Machine-learning estimates for possibly hypothetical materials:

Q: What does ML-r2SCAN give for Rh2Ge3Se3 (#148)?
A: The predicted band gap is 0.63 eV.

Q: What does ML-r2SCAN with HSE06's shift give for amorphous Cu78Ti22 oxide (remark: a learned potential made the glass; this method failed a lab check)?
A: The predicted optical band gap (Tauc) is 3.51 eV.

Q: What does ML-DD-r2SCANH with spin-orbit coupling give for Tl2Zr2O7 (#12)?
A: The predicted band gap is 3.74 eV.

Q: What does ML-r2SCAN give for a BiPd4Sc2(211) slab (#229)?
A: The electron work function is 3.89 eV.

Q: What does ML-r2SCAN give for Eu4MnSn2Bi2O15 (P21)?
A: The mean linear CTE at 300 K is 8.3 10⁻⁶/K.

Q: What does ML-r2SCAN+rVV10 give for the H–O exchange defect in C9H12BNO4 (#4) (charge: 0)?
A: The defect formation energy E_form of a closely spaced antisite pair is 1.66 eV.

Q: What does ML-r2SCAN give for TiCr4B6 (Cmmm)?
A: The intrinsic resistivity at 300 K is 32.0 μΩ cm.

Task: estimate the ML-r2SCAN+rVV10 result for Rh(001) on Sn-ended Ti2SnC(0001) (211 MAX structure) (remark: this method failed a lab check).
Answer: ideal work of separation 4.26 J m⁻²

Q: What does ML-r2SCAN give for a neutral Fe vacancy in Co2FeNi (Fm-3m) (Fe-rich)?
A: The defect formation energy is 1.90 eV.

Q: What does ML-r2SCAN give for a RaGa2Si4N4O6(010) slab (#60)?
A: The ionization potential (IP) is 5.39 eV.

Task: estimate the ML model of the study of adsorption in HSE06 (starting from r2SCAN's structures) result for a NPt6Sn(001) slab (#123).
Answer: H adsorption energy (HSE06) -0.84 eV

Task: estimate the ML-r2SCAN+rVV10 result for glassy Al0.65Ge0.35O1.675 (remark: a learned potential made the glass).
Answer: density (d) 3.76 g/cm³